None of the values below was calculated or measured; each is a machine-learned estimate of what the named method would yield. Some random noise has been added.

Applied to the Ta(110)-on-GaN(10-10) (wurtzite structure) interface carrying 3.0e14 Mg atoms per square centimetre (remark: this method failed its lab check), estimated r2SCAN+rVV10 gives the film-substrate work of separation (including relaxation, with the impurity remaining on the surface where it is more stable) as 2.5 J/m2.
Estimated r2SCAN puts the interfacial segregation energy (energy at the preferred interface site, taking the semiconductor interior as zero) for substitutional Ga on the Si site at the boundary between Si(001) and a film of amorphous TiO2 (remark: an idealized interface; a learned potential made the glass) at -0.1 eV.
The estimated r2SCAN+rVV10 data give the work of separation (relaxed separated slabs minus the joined interface, per unit area, with the impurity on its preferred side) for Sn(100) bonded to TiN(001) (rock salt structure) with 6.7 Cl atoms per square nanometre in between (remark: this method has passed no lab check, and failed one on pairs that react) as 0.7 J/m².
For reference, the estimated r2SCAN+rVV10 separation energy per unit area (after relaxation, impurity kept on the side that minimizes the energy) for the Ti(0001)/BaO-ended cubic perovskite-type BaZrO3(001) interface after the addition of Cl at 13.6 atoms per nm² (remark: this method failed a lab check: a work of adhesion's change between two substrates) is about 0.6 J/m2.
We report the estimated HSE06 pair stabilization energy (energy saved by combining two neutral defects into a neutral complex) for Sr substituting for Ti adjacent to Ba occupying one Ti site in TiO2 (P42/mnm) as about 0.25 eV.
Estimated HSE06 interstitial trapping energy for the defect in Ge (Fd-3m) made by adding the C_i defect to a complex of one vacancy and two Sb on adjoining lattice sites (remark: all defects neutral): 3.0 eV.
The entry for a layer of Na(110) on a substrate of N-ended TaN(11-21) (ε-TaN structure) with 8.6 atoms/nm² of C sandwiched between them (remark: this method has passed no lab check, and failed one on pairs that react) records the estimated r2SCAN+rVV10 impurity-modified work of separation as 1.2 J/m².
Modelling the first-neighbour pair formed by Zr occupying one Si site and the Ca_Ge substitutional defect in SiGe with estimated HSE06, one finds that the neutral binding energy (referenced to the two isolated neutral defects, positive if pairing is favoured) is about 2.5 eV.
